Surrogate-model predictions

Task: estimate the ML-HSE06 result for the complex formed by As on the Si site and Y on the Si site in 4H-carborundum (remark: shallow levels aren't counted).
Answer: ε(0/+1) − E_v 0.44 eV

Q: What does ML-predicted HSE06 give for the complex formed by Li on the Hf site and W on the Hf site in hafnium(IV) oxide (Pca2_1, #29) (remark: shallow levels aren't counted)?
A: The ε(−3/−2) − E_v is 4.12 eV.